According to ML-r2SCAN, CaSc2O4 (Imma) has a frequency ω of the strongest infrared-active mode of 313 cm^-1. At the ML-r2SCAN level, La3Pd3Sb4 (lanthanum palladium antimonide) (#201) shows a frequency ω of the strongest infrared-active mode of 136 cm^-1. According to ML-r2SCAN, pyrochlore Ca2Sb2O7 has a frequency ω of the strongest infrared-active mode of 533 cm^-1. According to ML-r2SCAN+rVV10 and HSE06, Li4CrSbO6 (#5) has a frequency ω of the strongest infrared-active mode of 414 cm^-1. At the ML-r2SCAN level, NaMgBe2(BO3)2F (#38) shows a frequency ω of the strongest infrared-active mode of 1307 cm^-1. According to ML-r2SCAN+rVV10 and r2SCAN, Sr4Ca2Sn2S9 (C2/c) has a frequency ω of the strongest infrared-active mode of 229 cm^-1. At the ML-r2SCAN+U and HSE06 level, Mg3Nb2O7 (Pbam) shows a frequency ω of the strongest infrared-active mode of 466 cm^-1. At the ML-r2SCAN level, Bi2(SeO4)3 (R-3) shows a frequency ω of the strongest infrared-active mode of 812 cm^-1.